Surrogate-model predictions

1. CaF2 (space group Fm-3m), interstitially diffusing Te in charge state 0, fluorite-type: ML-predicted r2SCAN migration energy 0.76 eV
2. anatase TiO2, complex of Zr at a Ti site and a Be_i interstitial: ML-predicted HSE06 pair binding energy at total charge +2 -0.1 eV
3. cubic InP (space group F-43m), vacant indium site paired with a sodium interstitial: ML-estimated HSE06 (remark: shallow levels aren't counted) -1/-2 level relative to the VBM 0.47 eV
4. HfZrO4 (space group Pc), B_Zr-Li_i complex, an ordered alloy: surrogate HSE06 (remark: shallow levels aren't counted) CBM-referenced depth of ε(0/-2) 0.54 eV